Estimates for ideal, clean interfaces

estimated r²SCAN+rVV10 run on VNi₃ (101) [I4/mmm]/FeRh (100) [Pm3̄m] finished: work of separation W_sep = 4.9 J m⁻²
estimated r²SCAN+rVV10 run on Nb₃Pt (110) [Pm3̄n]/Cs₂P₃ (001) [Fmmm] (remark: this method failed a lab check: work of separation) finished: work of separation W_sep = 0.6 J m⁻²
estimated r²SCAN+rVV10 run on Pm-3m PrHg(100) on P63/mmc Ta3AlC2(0001) finished: work of separation W_sep = 3 J m⁻²
estimated r²SCAN+rVV10 run on P42/mnm V8N(100) on R-3m KYS2(10-14) (remark: this method failed a lab check: work of separation) finished: work of separation W_sep = 1.7 J m⁻²
estimated r²SCAN+rVV10 run on SrHg (111) [Pm3̄m]/GaS (0001) [P6₃/mmc] (remark: this method failed a lab check: work of separation) finished: work of separation W_sep = 0.7 J m⁻²
estimated r²SCAN+rVV10 run on ZrTe₂ (0001) [P3̄m1]/Sn (101) [I4₁/amd] finished: work of separation W_sep = 0.5 J m⁻²
estimated r²SCAN+rVV10 run on C2/m TaSb2(001) on Fddd TiGe2(010) finished: work of separation W_sep = 2.5 J m⁻²
estimated r²SCAN+rVV10 run on Co₂Al₉ (101) [P2₁/c]/InTe (110) [Fm3̄m] finished: work of separation W_sep = 1.5 J m⁻²
estimated r²SCAN+rVV10 run on I4/mcm Ba3SiO5(112) on Fm-3m GeTe(110) finished: work of separation W_sep = 0.4 J m⁻²
estimated r²SCAN+rVV10 run on Ta₂B (101) [I4/mcm]/Pt (110) [Fm3̄m] finished: work of separation W_sep = 7.1 J m⁻²
estimated r²SCAN+rVV10 run on Pm-3m ZrRu(110) on P63/mmc Mg(0001) finished: work of separation W_sep = 2.4 J m⁻²
estimated r²SCAN+rVV10 run on Cu (111) [Fm3̄m]/TaNi₂ (112) [I4/mmm] finished: work of separation W_sep = 3.5 J m⁻²